Estimates from a network trained on simulations for materials that may not exist (not simulated directly)

BaSr2Th3N6 [P63/mmc], at 300 K; ML-r²SCAN; isotopically pure lattice thermal conductivity: 4 W/(m K)
H15C22S2N9 [P21/c]; ML-r²SCAN; mean lattice thermal conductivity with one isotope of each element at 300 K by the Boltzmann equation in r2SCAN: 1.3 W/(m K)
GaNb3N6 [P-1], temperature: 300 K; ML-r²SCAN; isotopically pure lattice thermal conductivity: 7 W/(m K)
GaSm3O6 [Cmc21]; ML-r²SCAN; mean lattice thermal conductivity with one isotope of each element at 300 K by the Boltzmann equation in r2SCAN: 5 W/(m K)
AlGaCu2Se3S [P1]; ML-r²SCAN; mean lattice thermal conductivity with one isotope of each element at 300 K by the Boltzmann equation in r2SCAN: 6 W/(m K)
cubic Y3KF10, temperature: 300 K; ML-r²SCAN; isotopically pure lattice thermal conductivity: 2.9 W/(m K)
MoZr2Mg5N8 [I41/amd]; ML-r²SCAN; mean lattice thermal conductivity with one isotope of each element at 300 K by the Boltzmann equation in r2SCAN: 10 W/(m K)
Ag2HfO3 [P212121], temperature: 300; ML-r²SCAN; mean lattice thermal conductivity with one isotope of each element at 300 K by the Boltzmann equation in r2SCAN: 1.6 W/(m K)
MoZnSr2O6 [R3], temperature: 300 K; ML-r²SCAN; isotopically pure lattice thermal conductivity: 1.9 W/(m K)
ZnSr2SO6 [P21/c], temperature: 300 K; ML-r²SCAN; isotopically pure lattice thermal conductivity: 2.4 W/(m K)
Be3MgCa4Te8 [Pna21], temperature: 300 K; ML-r²SCAN+rVV10; isotopically pure lattice thermal conductivity: 1.2 W/(m K)
RhTe6Cl3 [R-3c], temperature: 300 K; ML-r²SCAN+rVV10; isotopically pure lattice thermal conductivity: 1.3 W/(m K)
Ba7Hf4O17 [P21/c], temperature: 300 K; ML-r²SCAN+rVV10; isotopically pure lattice thermal conductivity: 1.5 W/(m K)
TaZn2N3 [Imm2], temperature: 300 K; ML-r²SCAN; isotopically pure lattice thermal conductivity: 40 W/(m K)
Sn2Nd2O5S2 [I4/mmm], temperature: 300; ML-r²SCAN; mean lattice thermal conductivity with one isotope of each element at 300 K by the Boltzmann equation in r2SCAN: 9 W/(m K)
Al2Ca3S6 [R3]; ML-r²SCAN; mean lattice thermal conductivity with one isotope of each element at 300 K by the Boltzmann equation in r2SCAN: 0.9 W/(m K)
Pb3Sn4Be3Ta2O18 [P-1], temperature: 300; ML-r²SCAN; mean lattice thermal conductivity with one isotope of each element at 300 K by the Boltzmann equation in r2SCAN: 1.6 W/(m K)
AuSbTeSe [Cc], at 300 K; ML-r²SCAN+rVV10; isotopically pure lattice thermal conductivity: 0.8 W/(m K)
VMg3Te4 [Cmmm], temperature: 300 K; ML-r²SCAN+U; isotopically pure lattice thermal conductivity: 5 W/(m K)
TiRaTeO6 [P312], temperature: 300 K; ML-r²SCAN; isotopically pure lattice thermal conductivity: 4 W/(m K)
FeCa2O3Br [P4/nmm], temperature: 300 K; ML-r²SCAN+U+rVV10; isotopically pure lattice thermal conductivity: 4 W/(m K)
Ba2Ca3CdP4Ru4O24 [P2/c], temperature: 300 K; ML-r²SCAN; isotopically pure lattice thermal conductivity: 1.4 W/(m K)
TiPoO4 [Cc], temperature: 300 K; ML-r²SCAN; isotopically pure lattice thermal conductivity: 2.3 W/(m K)
Mn2AlCr3O8 [R-3m], at 300 K; ML-r²SCAN+U; isotopically pure lattice thermal conductivity: 31 W/(m K)